Rough figures, taken from calculations and perturbed at random.

At the approximate HSE06 + spin-orbit coupling level, the conduction band offset (ZnSe0.875Te0.125 relative to Zn0.875Cd0.125Se) for Zn0.875Cd0.125Se/ZnSe0.875Te0.125 on GaAs(001) is about 0.2 eV.
This section concerns GaAs0.125P0.875/GaP (substrate: GaP(001)), whose conduction band offset (GaP relative to GaAs0.125P0.875) in approximate HSE06 + spin-orbit coupling is about -0.09 eV.
In the approximate HSE06 + spin-orbit coupling description of GaAs0.875Sb0.125/GaAs (substrate: GaAs(001)), the conduction band offset (GaAs relative to GaAs0.875Sb0.125) is -0.10 eV.
For SrHfO3/PbHfO3 (substrate: LaInO3(001)) (remark: this method failed a lab check: barrier for electrons), we find the approximate dielectric-dependent hybrid + spin-orbit coupling conduction band offset (PbHfO3 relative to SrHfO3) to be -1.77 eV.
Checked the approximate dielectric-dependent hybrid + spin-orbit coupling conduction band offset (β-Al0.5Ga1.5O3 relative to β-Al0.75Ga1.25O3) for β-Al0.75Ga1.25O3/β-Al0.5Ga1.5O3 (substrate: β-Al0.5Ga1.5O3(001)) and got -0.51 eV.
Note on In0.0625Al0.625Ga0.3125N/In0.3125Al0.6875N on GaN(0001): conduction band offset (In0.3125Al0.6875N relative to In0.0625Al0.625Ga0.3125N) with approximate HSE06 + spin-orbit coupling is -0.68 eV.
